Estimates, from a fitted model

For each compound: ML-estimated formation enthalpy [eV/at.]; ML-estimated atomic volume [Å³]
TbPIrSO4, -2.32, 13.9
YBrO, -3.31, 20
Al2Zn3Bi2Br18, -1.05, 32
HoAl3Ga4O12, -2.93, 9.9
Ta2Al, -0.24, 17.0
K2GeCoSO7, -1.89, 14.5
Tl2CoBr4, -0.83, 32
Al3Sb, -0.04, 21